Approximate values from a learned model for known or invented materials

amorphous Al2Si2O7 on monolayer WSe2 by ML-r2SCAN with hybrid band edges (remark: a learned potential made the glass; this method failed a lab check) => conduction band offset (Al2Si2O7 relative to WSe2) 1.73 eV
Bi3P5S12 (P1, #1) by ML-r2SCAN+D4 => ε_s 25.4
CuCrTiS4 (Pnma) by ML-r²SCAN (remark: without LO-TO splitting) => maximum zone-center phonon frequency (no LO-TO splitting) 400 1/cm
SnCuLa3Se7 (P6_3, #173), lanthanum-site zirconium (Zr_La) by ML-DD-RSH-CAM (remark: further charges may be stable) => charge-state transition level (0/-1) referenced to the VBM 2.15 eV
Mo(Te) alloy at 650 K by ML-r²SCAN => grain boundary segregation free energy -1.35 eV
EuLaN2 (R-3m, #166) by ML-r2SCAN+rVV10 => E_f -1.43 eV/atom
barium hexafluorogermanate (BaGeF6) (R-3m, #166), germanium-site lithium (Li_Ge) by ML-DD-RSH-CAM (remark: further charges may be stable) => charge-state transition level (0/-1) referenced to the VBM 4.34 eV
CsCl-type NdHg(100)/orthorhombic Zn2SnO4(010) [spinel (110)] junction, lattice match 2 by ML-r2SCAN+rVV10 (remark: this method failed a lab check) => ideal work of separation (W_sep) 4.31 J m⁻²
Al2GaB8Mo3O4 (Pmma) by ML-r2SCAN+rVV10 => G 141 GPa
Nb3NaO2N2 (0001) (R-3m, #166) by ML-GGA-PBEsol => vacuum work function 2.42 eV
amorphous Ta0.7In0.3O2.2 on Ge by ML-r2SCAN with hybrid band edges (remark: a learned potential made the glass; this method failed a lab check) => conduction band offset (Ta0.7In0.3O2.2 relative to Ge) 1.61 eV
MgSnTb2O6 (R-3, #148), temperature: 300 by ML-r²SCAN => direction-averaged phonon thermal conductivity of the isotopically pure crystal at 300 K from the Boltzmann transport equation with r2SCAN 2.51 W m-1 K-1
ScCu2RuB2 (P-3m1), (01-11) surface by ML-RPBE => nitrogen adsorption energy calculated with the RPBE functional -0.96 eV
BaTi0.75Zr0.25O3/YInO3 heterojunction, coherently strained to (001)-oriented BaSn0.75Ge0.25O3 by an ML model of a dielectric-dependent hybrid with spin–orbit coupling (remark: this method failed a lab check) => conduction band offset E_c(YInO3) − E_c(BaZr0.25Ti0.75O3) 1.37 eV
Pt2Pd6Ni (110) (C2/m, #12) by an ML model of the study of adsorption in HSE06+D4 (starting from r2SCAN+rVV10's structures) => energy of adsorption of CO from the D4-corrected HSE06 hybrid functional -2.07 eV
melt-quenched amorphous Ta2O5-BaO-Al2O3-HfO2 (molar ratio 25.5:37.2:12.4:24.8) by ML-r2SCAN+rVV10 (remark: a learned potential made the glass) => mass density 6.69 g/cm^3